{"compound": "Sr2NiN (strontium nickel nitride)", "space_group": "#63", "method": "ML-r²SCAN", "colour CIELAB (L*)": 67.4}